amorphous Ni–Si–B–Te (56 at.% Ni, 5 at.% Si, 14 at.% B and 25 at.% Te) by ML-DFT-r2SCAN (remark: a learned potential made the glass) -> ΔE$_f$ -0.09 eV atom⁻¹